Machine-learning estimates, not calculations

crystal; space group; system; method; remark; result
Si-I; -; vanadium interstitial adjacent to the nickel interstitial; ML-predicted HSE06; shallow levels aren't counted; transition level ε(2+/+) measured from the VBM 0.29 eV
polar orthorhombic HfO2; Pca21; N on O's site next to N on O's site; surrogate HSE06; -; energy gain upon N_O(+2) + N_O(+2) → N_O–N_O(+4) 2.84 eV
4H-SiC; P63mc; vanadium (V, which isn't a vacancy) on Si's site next to interstitial Mn; surrogate HSE06 hybrid DFT; -; pairing energy for vanadium_{Si}• + Mnᵢ•• -> (vanadium_{Si}-Mnᵢ)••• (positive = bound) 0.18 eV